Surrogate-model predictions

1. TmTl(111)/PdCu3(110): estimated r2SCAN+rVV10 work of separation 3.1 J/m²
2. P4/mmm SrNb4O6(001) on P42/m PdS(001): estimated r2SCAN+rVV10 (remark: this method failed a lab check: work of separation) work of separation 1.83 J/m²
3. Rh2S3(100)/Cu2O(110): estimated r2SCAN+rVV10 work of separation 1.47 J/m²
4. TaGe2(10-11)/Cu(110): estimated r2SCAN+rVV10 work of separation 2.95 J/m²
5. KLaS2(0001)/cubic CdSe(111)A: estimated r2SCAN+rVV10 work of separation 0.47 J/m²
6. Zr(10-11)/CeO2(111): estimated r2SCAN+rVV10 (remark: this method failed a lab check: work of separation) work of separation 3.24 J/m²
7. ZrTe2(0001)/LaRh(001): estimated r2SCAN+rVV10 work of separation 1.31 J/m²
8. Ni3N(10-11)/SrAs(10-10): estimated r2SCAN+rVV10 (remark: this method failed a lab check: work of separation) work of separation 2.45 J/m²
9. Pb3O4(110)/Th3N4(0001): estimated r2SCAN+rVV10 work of separation 1.07 J/m²
10. Ru(10-10)/Cr3C2(001): estimated r2SCAN+rVV10 work of separation 5.75 J/m²
11. P63/mmc WSe2(0001) on C2/c CaGa4O7(20-1): estimated r2SCAN+rVV10 work of separation 0.32 J/m²
12. Ac(111)/Ta2C(0001): estimated r2SCAN+rVV10 work of separation 2.78 J/m²
13. Pmn21 Cu2HgSiSe4(010) on P63mc CdS(10-10): estimated r2SCAN+rVV10 work of separation 0.79 J/m²
14. Ni(100)/CsBr(100): estimated r2SCAN+rVV10 (remark: this method failed a lab check: work of separation) work of separation 0.58 J/m²
15. DyNiSb(110)/CuGaSe2(110): estimated r2SCAN+rVV10 work of separation 1.27 J/m²
16. C2/m Nb6C5(021) on Pm-3m KZnF3(110): estimated r2SCAN+rVV10 (remark: this method failed a lab check: work of separation) work of separation 1.4 J/m²
17. Fd-3m Ge(111) on Pnma BaCl2(001): estimated r2SCAN+rVV10 work of separation 0.46 J/m²
18. F-43m InP(110) on Fdd2 Ag2O3(010): estimated r2SCAN+rVV10 work of separation 4.03 J/m²
19. Ni3Ge(111)/In2Ge2O7(010): estimated r2SCAN+rVV10 (remark: this method failed a lab check: work of separation) work of separation 1.51 J/m²
20. HfSi(001)/BiOI(001): estimated r2SCAN+rVV10 (remark: this method failed a lab check: work of separation) work of separation 0.58 J/m²
21. TiAl-ended Ti3AlN(111)–Sr(111) interface: estimated r2SCAN+rVV10 (remark: this method has passed no lab check, and failed one on pairs that react) work of separation 1.71 J/m²
22. R-3m Bi(0001) on P-1 Bi4O7(010): estimated r2SCAN+rVV10 (remark: this method failed a lab check: work of separation) work of separation 0.27 J/m²
23. NbIr3(100)/LiPd(0001): estimated r2SCAN+rVV10 work of separation 4.1 J/m²
24. ZrIr3(110)/FeSe2(101): estimated r2SCAN+rVV10 (remark: this method failed a lab check: work of separation) work of separation 2.65 J/m²